Machine-learning estimates, not calculations

| crystal | symmetry | case | method | remark | result |
|---|---|---|---|---|---|
| alpha-germanium | - | In–Ni complex (In_Ge–Ni_i) | ML-HSE06 | - | binding energy for In_Ge′ + Ni_i× -> (In_Ge-Ni_i)′ (positive = bound) 0.08 eV |
| 4H-silicon carbide | - | Se–Ti complex (Se_C–Ti_C) | surrogate HSE06 | shallow levels aren't counted | (+/2+) thermodynamic transition level above the valence band edge 2.25 eV |
| fluorite-type nickel disilicide | Fm-3m, #225 | Si-vacancy-assisted migration of Si-site Al | estimated r2SCAN | - | migration barrier 1.74 eV |
| HfZrO4 | Pc | C on O's site next to interstitial Li, an ordered alloy | ML-estimated HSE06 | shallow levels aren't counted | (3+/5+) thermodynamic transition level above the valence band edge 2.74 eV |
| wurtzite gallium nitride | - | O–Ta complex (O_N–Ta_Ga) | ML-predicted HSE06 | - | binding energy for O_N• + Ta_Ga•• -> (O_N-Ta_Ga)••• (positive = bound) -1.3 eV |
| HfO2 (hafnium oxide) | Pca2_1, #29 | Cu–W complex (Cu_Hf–W_Hf) | ML-predicted HSE06 | - | binding energy for EF at midgap (positive = bound) 1.55 eV |
| α-quartz silica | P3_221, #154 | S–Zn complex (S_O–Zn_Si) | ML-HSE06 | - | binding energy for S_O•• + Zn_Si• -> (S_O-Zn_Si)••• (positive = bound) 6.44 eV |
| monoclinic zirconia | - | In–C complex (In_Zr–C_i) | surrogate HSE06 | - | binding energy for neutral defects (positive = bound) 3.12 eV |
| wurtzite aluminum nitride | - | H–Na complex (H_i–Na_i) | ML-estimated HSE06 | - | binding energy for H_i′ + Na_i• -> (H_i-Na_i)× (positive = bound) 0.93 eV |
| zinc-blende gallium arsenide | - | Al–P complex (Al_Ga–P_As) | ML-estimated HSE06 | - | binding energy for EF at midgap (positive = bound) 0.04 eV |
| HfSiO4 | I41/amd | C migration by the interstitial mechanism, zircon-type, charge +2 | ML-estimated HSE06 | - | migration barrier 1.72 eV |
| sinoite (disilicon dinitride oxide) | - | F–Cu complex (F_N–Cu_i) | ML-estimated HSE06 | - | binding energy for F_N′′ + Cu_i′ -> (F_N-Cu_i)′′′ (positive = bound) 0.17 eV |